Neural-network predictions for possibly hypothetical materials:

Q: What does ML-HSE06 + spin-orbit coupling give for the junction between In0.125Ga0.875As0.375Sb0.625 and GaSb0.9375As0.0625, strained to InP (001) (remark: this method failed a lab check)?
A: The valence-band offset (first layer minus the second layer) is -0.23 eV.

Task: estimate the ML-HSE06 + spin-orbit coupling result for the junction between In0.5Ga0.5As0.9375Sb0.0625 and Al0.3125Ga0.6875As0.4375Sb0.5625, strained to InP (001) (remark: this method failed a lab check).
Answer: valence-band offset (first layer minus the second layer) -0.22 eV

Task: estimate the ML-HSE06 + spin-orbit coupling result for the junction between InP0.8125As0.1875 and In0.3125Al0.0625Ga0.625P, strained to GaAs (110) (remark: this method failed a lab check).
Answer: valence-band offset (first layer minus the second layer) 0.38 eV

Task: estimate the ML-HSE06 + spin-orbit coupling result for the junction between InSb0.375As0.625 and AlP0.6875As0.3125, strained to GaAs (110) (remark: this method failed a lab check).
Answer: valence-band offset (first layer minus the second layer) 1.69 eV

Task: estimate the ML-HSE06 + spin-orbit coupling result for the junction between Ga0.375In0.625Sb and In0.9375Al0.0625As0.5P0.5, strained to AlSb (001) (remark: this method failed a lab check).
Answer: valence-band offset (first layer minus the second layer) 0.80 eV

Task: estimate the ML-HSE06 + spin-orbit coupling result for the junction between In0.3125Al0.3125Ga0.375As0.5Sb0.5 and InP0.75As0.25, strained to InP (001) (remark: this method failed a lab check).
Answer: valence-band offset (first layer minus the second layer) 0.65 eV

Q: What does ML-HSE06 + spin-orbit coupling give for the junction between Sn0.125Si0.875 and Ga0.375Al0.625As, strained to GaAs (001) (remark: this method failed a lab check)?
A: The valence-band offset (first layer minus the second layer) is 0.43 eV.

Task: estimate the ML-HSE06 + spin-orbit coupling result for In0.625Ga0.375As0.1875P0.8125/GaAs0.625P0.375 on GaAs(001) (remark: this method failed a lab check).
Answer: valence-band offset (first layer minus the second layer) -0.16 eV